Surrogate-model predictions

zinc-blende SiGe, complex of an interstitial Li atom and one F atom in an interstitial position at nearest-neighbour separation, an ordered alloy; surrogate HSE06 (remark: shallow levels aren't counted); thermodynamic +2/0 level above the valence band: 0.06 eV
β-Si3N4 (space group P63/m), N vacancy paired with Hf at a site normally held by Si at nearest-neighbour distance; surrogate HSE06 (remark: shallow levels aren't counted); transition level above valence band (-2/-3): 5.2 eV
diamond cubic Si (space group Fd-3m), nickel atom at an interstitial site beside a carbon interstitial; surrogate HSE06 (remark: shallow levels aren't counted); transition level for 0/-1 relative to the VBM: 0.98 eV
β-Ga2O3, nearest-neighbour configuration of Sb on the Ga sublattice and interstitial C; estimated HSE06 (remark: shallow levels aren't counted); transition level above valence band (+3/+2): 2.33 eV
monoclinic HfO2, extra, interstitial H atom next to a Ni_i interstitial; ML-estimated HSE06 (remark: shallow levels aren't counted); transition level above valence band (+1/-1): 3.99 eV
4H-SiC, nearest-neighbour configuration of La occupying one C site and one Au atom in place of a host Si atom; ML-predicted HSE06 (remark: shallow levels aren't counted); thermodynamic +2/+1 level above the valence band: 0.58 eV
wurtzite GaN (space group P63mc), complex of selenium substituting for nitrogen and a Ga_i interstitial; surrogate HSE06 (remark: shallow levels aren't counted); thermodynamic charge transition level (+1/0) from the valence band: 3.16 eV
wurtzite ZnO, Se substituting for O as a nearest neighbour of the Mg-on-Zn substitution; ML-estimated HSE06 (remark: shallow levels aren't counted); thermodynamic +2/+1 level above the valence band: 0.17 eV